Estimated by a model fitted to DFT

ML-estimated r2SCAN+rVV10 gives F-43m ZnTe(111)A on P63/mmc BN(0001) a work of separation of 0.27 J/m².
ML-estimated r2SCAN+rVV10 gives BaAg2(011) on a Ta2Te3(20-1) substrate a work of separation of 0.95 J/m².
ML-estimated r2SCAN+rVV10 gives NbIr(110) on a Ru2Si(100) substrate a work of separation of 5.81 J/m².
ML-estimated r2SCAN+rVV10 predicts that MoGe2(100) on a CaAgAs(10-10) substrate (remark: this method failed a lab check: work of separation) has a work of separation of 1.9 J/m².
ML-estimated r2SCAN+rVV10 predicts that hexagonal Si3N4(10-10) on a SiGe(110) substrate has a work of separation of 2.2 J/m².
ML-estimated r2SCAN+rVV10 gives P63/mmc Ti2GaN(0001) on Fm-3m CaF2(111) (remark: this method failed a lab check: work of separation) a work of separation of 0.81 J/m².
ML-estimated r2SCAN+rVV10 gives MoSi2(001) on a BiOBr(001) substrate (remark: this method failed a lab check: work of separation) a work of separation of 0.39 J/m².
ML-estimated r2SCAN+rVV10 gives a Pb(001) coating on Nb2O5(110) (remark: this method failed a lab check: a work of adhesion's change between two substrates) a work of separation of 0.54 J/m².